README: all listed values are machine-learned estimates of what the stated method would give and should not be cited as calculations or measurements. Some random noise has been added.

With exchange and correlation described by estimated r²SCAN, the energy of segregation (dopant at the optimal interface site minus dopant in the semiconductor) for an interstitial Au atom at the Si(001) face beneath a layer of PtGe2 (CaCl2 type) (remark: an idealized interface) is about -1.82 eV.
Property: segregation energy (best interface site versus semiconductor bulk, negative values favour pile-up); system: Se occupying one Si site where RhSb meets Si(001) (remark: an idealized interface); estimated r²SCAN value: about -2.2 eV.
In this work, the segregation energy (negative when the best interface site is more stable than a site inside the semiconductor) for Y3Si5 on Ge(001) with a single S atom replacing Ge at the interface (remark: an idealized interface) at the estimated r²SCAN level is -3.99 eV.
Modelling an interstitial Mn atom sitting between the HfRu film and the Si(001) surface (remark: an idealized interface) with estimated r²SCAN, one finds that the segregation energy (minimum dopant energy over interface sites minus its energy within the semiconductor) is -2.0 eV.
For Zn at an interstitial site at the interface of Ni3Ge (Cu3Au type) on Si(110) (remark: an idealized interface), the segregation energy at the estimated r²SCAN level of theory is about -2.18 eV.
Estimated r²SCAN puts the segregation energy (negative when the best interface site is more stable than a site inside the semiconductor) for In substituting for Ge at the junction of Ni2Si and Ge(110) (remark: an idealized interface) at about -0.95 eV.
The predicted energy of segregation (dopant at the optimal interface site minus dopant in the semiconductor) for the CoSi2 (fluorite type)/Ge(110) interface with Al occupying one Ge site (remark: an idealized interface), using estimated r²SCAN, is about -1.1 eV.
